Surrogate-model predictions

Task: estimate the ML-HSE06 result for the N_i defect and O at an interstitial site side by side in low quartz (SiO2).
Answer: binding energy for all-neutral constituents 2.68 eV

Q: What does estimated HSE06 give for one Na atom in place of a host Zr atom directly beside the K_Zr substitutional defect in monoclinic ZrO2 [P21/c]?
A: The binding energy with pair and constituents neutral is 2.83 eV.

Task: estimate the estimated HSE06 result for the +2 state of the Pd interstitial in AlN [P63mc] (wurtzite).
Answer: migration barrier 1.66 eV

Q: What does estimated HSE06 give for a complex of an Al atom occupying a C site and a Zn_Si substitution in 3C-SiC?
A: The binding energy (positive if they attract) (Al_C(+1) + Zn_Si(0) → Al_C–Zn_Si(+1)) is 2.62 eV.

Q: What does ML-predicted HSE06 give for P on C's site next to interstitial Fe in diamond (remark: shallow levels aren't counted)?
A: The (+1/0) level measured from the valence band maximum is 3.35 eV.

Task: estimate the ML-HSE06 result for the Hf_Si-Mo_Hf complex in hafnon, HfSiO4.
Answer: neutral binding energy 0.46 eV

Q: What does estimated HSE06 give for a Ge_Si substitution next to Pt substituting for Si in c-Si?
A: The neutral binding energy is 0.1 eV.

Q: What does ML-estimated HSE06 give for the La_Ga-Sn_Ga complex in β-Ga2O3?
A: The binding energy (positive if they attract) (La_Ga(+1) + Sn_Ga(+1) → La_Ga–Sn_Ga(+2)) is -0.24 eV.

Q: What does ML-HSE06 give for interstitial silicon diffusion in InGaAs2 [P-4m2] (ordered zinc-blende, charge +4)?
A: The long-range migration barrier is 1.48 eV.

Task: estimate the ML-estimated HSE06 result for Li on Ga's site next to Ti on Ga's site in α-GaN.
Answer: binding energy (Fermi level at the conduction band's bottom) 0.92 eV

Task: estimate the surrogate HSE06 result for the Ba_Si-Zn_Si pair in beta-Si3N4 [P63/m].
Answer: Fermi-level-dependent binding energy at the valence band's top 1.52 eV

Task: estimate the ML-estimated HSE06 result for Si on the Al site beside substitutional Cd on the Al sublattice in α-Al2O3 (remark: shallow levels aren't counted).
Answer: transition level above valence band (+2/+1) 0.16 eV